Machine-learning estimates, not calculations

CaF2 (Fm-3m), As migration by the interstitial mechanism, fluorite-type, charge +1
functional: estimated DFT-r2SCAN
migration barrier: 1.16 eV